Machine-learning estimates, not calculations

* 4H-SiC, S at a site normally held by C in the first coordination shell of Sn occupying one C site: surrogate HSE06 (remark: shallow levels aren't counted) transition level above valence band (+1/0) 2.68 eV
* monoclinic HfO2 (space group P21/c), nearest-neighbour pair of substitutional P on the Hf site and substitutional Ag on the Hf site: ML-predicted HSE06 binding energy with the Fermi level at mid-gap 1.42 eV
* corundum (Al2O3), single Nb atom replacing Al and a single H interstitial side by side: surrogate HSE06 (remark: shallow levels aren't counted) position of the -1/-2 level above the VBM 7.65 eV